Estimated by a model fitted to DFT

Formula & Theory & Remark & Work of separation [J m-2] \\
\hline
kagome CoSn (0001) deposited on CdSb-type ZnAs (001) & surrogate r²SCAN+rVV10 & this method failed a lab check: work of separation & 2.27 \\
hexagonal BN (0001) deposited on monoclinic HfZrO₄ (102) [ferroelectric hafnia (210)] & surrogate r²SCAN+rVV10 & - & 0.39 \\
perovskite GdScO₃ (100) deposited on monoclinic Bi₂In₄S₉ (001) & surrogate r²SCAN+rVV10 & - & 1.08 \\
Pt (001) on cubic perovskite-type KMgF₃ (110) & surrogate r²SCAN+rVV10 & this method failed a lab check: a work of adhesion's change between two substrates & 0.55 \\
cubic LuMg (100) deposited on tetragonal Co₂B (101) & surrogate r²SCAN+rVV10 & - & 3.79 \\
cubic Co₂MnSi (110) deposited on tetragonal SnO₂ (100) & surrogate r²SCAN+rVV10 & this method failed a lab check: work of separation & 2.03 \\
cubic LaSn₃ (100) deposited on hexagonal Nb₃Se₄ (10-10) & surrogate r²SCAN+rVV10 & - & 1.41 \\
tetragonal SnO₂ (110) deposited on orthorhombic AlTaO₄ (010) & surrogate r²SCAN+rVV10 & - & 1.11 \\
cubic CaO (100) deposited on tetragonal LaOF (100) & surrogate r²SCAN+rVV10 & - & 0.72 \\
hexagonal Nb₄AlC₃ (0001) deposited on TiSi₂ (010) (Fddd) & surrogate r²SCAN+rVV10 & - & 3.98 \\
cubic MgAu (100) deposited on cubic ZrN (100) & surrogate r²SCAN+rVV10 & - & 2.26 \\
L12 ThRh₃ (111) deposited on C15 MgCu₂ (111) & surrogate r²SCAN+rVV10 & - & 3.58 \\